1. MnCN2 (P63/mmc): ML-r²SCAN+U and HSE06 static dielectric constant ε0 11.4